Machine-learning estimates, not calculations

ML-estimated HSE06 run on 2H-WSe2, B substituting for W paired with a Ta atom occupying a W site finished: pair binding energy (B_W(-2) + Ta_W(-1) → B_W–Ta_W(-3)) = -0.74 eV
ML-HSE06 run on tetragonal SrTiO3 (I4/mcm), lanthanum atom occupying a strontium site paired with yttrium at a titanium site finished: binding energy (positive if they attract) (La_Sr(+1) + Y_Ti(-1) → La_Sr–Y_Ti(0)) = -0.15 eV
surrogate HSE06 run on zinc-blende CdTe, cadmium in place of one tellurium atom next to niobium at a cadmium site finished: binding energy (positive if they attract) (Cd_Te(+1) + Nb_Cd(+1) → Cd_Te–Nb_Cd(+2)) = 0.31 eV
surrogate HSE06 run on InGaZnO4 (P2/m), K on In's site next to Ti on Zn's site, an ordered alloy finished: binding energy (positive if they attract) (Fermi level at the conduction band's bottom) = 1.32 eV
ML-estimated HSE06 run on monoclinic HfO2, nearest-neighbor pair of Ca on the Hf site and B in place of one Hf atom finished: binding energy (Fermi level at the conduction band's bottom) = -0.47 eV
ML-predicted HSE06 run on Si2N2O (Cmc21), Ni_Si-O_i pair finished: binding energy at E_F = the valence band's top = 1.32 eV
ML-HSE06 run on bixbyite In2O3, Ca on In's site next to Lu on In's site finished: binding energy (positive if they attract) (between neutral defects) = 0.11 eV
estimated HSE06 run on hexagonal GeO2, F atom at an interstitial site beside Ca replacing a Ge atom finished: neutral-state association energy = 1.59 eV
estimated HSE06 run on In0.5Ga0.5As, with In and Ga in alternate (001) planes (the real alloy is mostly random), V_In-V_In complex finished: binding energy (positive if they attract) (v_In(-1) + v_In(0) → v_In–v_In(-1)) = 1.06 eV
surrogate HSE06 run on c-BN, F_N-Na_i complex finished: neutral complex dissociation energy = 2.23 eV
ML-HSE06 run on silicon, Pd atom occupying a Si site beside substitutional As on the Si sublattice finished: neutral complex dissociation energy = 1.06 eV
estimated HSE06 run on zinc-blende GaAs, Ag_Ga-In_Ga pair finished: energy lowering upon pairing, Ag_Ga(-2) + In_Ga(0) → Ag_Ga–In_Ga(-2) = -0.03 eV